- ML BiOCl/Tl(0001) interface: ML-r2SCAN+rVV10 with HSE06 band edges (remark: this method failed a lab check) ΦBn -0.4 eV
- monolayer arsenene on TiC(100): ML-r2SCAN+rVV10 with HSE06 band edges (remark: this method failed a lab check) ΦBn 0.7 eV